Surrogate-model predictions

formula; method; remark; work of separation [J/m²]
Pm-3m VIr3(110) on I-42m Cu2ZnGeS4(110); ML-r2SCAN+rVV10; this method failed a lab check: work of separation; 1.97
SrGa4 (103)/Hf3AlN (010); ML-r2SCAN+rVV10; -; 2.87